Surrogate-model predictions

crystal & space group & case & theory & remark & result \\
\hline
quartz (silicon dioxide) & #154 & Ca(Si)-P(Si) & ML-HSE06 & shallow levels aren't counted & trap depth Ec − Et (−/3−) 0.32 eV \\
c-silicon & - & I(Si)-F(i) & surrogate HSE06 & - & binding energy Eb (n-type limit, EF = Ec, positive if bound) 1.08 eV \\
monoclinic hafnium dioxide & - & F(i)-N(i) & ML-HSE06 & shallow levels aren't counted & trap level Et − Ev (0/2−) 2.96 eV \\
4H-silicon carbide & - & Fe(Si)-Sc(Si) & ML-predicted HSE06 & shallow levels aren't counted & trap level Et − Ev (−/2−) 1.79 eV \\
m-zirconium oxide & - & Sr(Zr)-Mn(i) & surrogate HSE06 & shallow levels aren't counted & trap level Et − Ev (2+/+) 1.74 eV \\
theta-aluminium oxide & #12 & Si(Al)-Zn(Al) & ML-HSE06 & shallow levels aren't counted & donor ionization energy (+/0) 6.1 eV \\
2H-tungsten diselenide & #194 & O(Se)-Si(Se) & ML-estimated HSE06 & shallow levels aren't counted & trap level Et − Ev (−/2−) 1.12 eV \\
wurtzite zinc(II) oxide & - & As(O)-H(i) & ML-estimated HSE06 & - & binding energy Eb (As(O)^• + H(i)^• → (As(O)–H(i))^••, positive if bound) -0.2 eV \\
ZnTe & F-43m & Bi migration by the interstitial mechanism, zinc-blende, charge +2 & ML-predicted r2SCAN & - & migration barrier 1.23 eV \\
HZO (HfZrO4) & #7 & O(Zr)-Na(i), an ordered alloy & ML-HSE06 & - & binding energy Eb (O(Zr)′′ + Na(i)^• → (O(Zr)–Na(i))′, positive if bound) 1.5 eV \\
diamond (carbon) & - & H(C)-Co(i) & estimated HSE06 & - & binding energy Eb (H(C)′′′ + Co(i)^• → (H(C)–Co(i))′′, positive if bound) 5.25 eV \\
rutile titania & - & Lu(Ti)-Mn(i) & ML-HSE06 & shallow levels aren't counted & acceptor ionization energy (0/−) 2.85 eV \\